A fitted model's guesses for known or invented materials (not first-principles results)

crystal & space group & case & theory & formation energy E$_f$ [eV] \\
\hline
Pb$_4$Nd$_4$Se$_{13}$ & F$\bar{4}$3m & neutral Se monovacancy, Se-rich & ML-r2SCAN & -0.07 \\
SrMgNi$_2$ & Pmma & neutral Sr monovacancy, Sr-rich & ML-r2SCAN & 2.10 \\
C12H6N4O2Zn & Pc & neutral O vacancy, O-rich & ML-r2SCAN & 3.36 \\
double perovskite WCoBa2O6 & - & neutral cobalt vacancy, under cobalt-rich conditions & ML-r2SCAN+U & 3.83 \\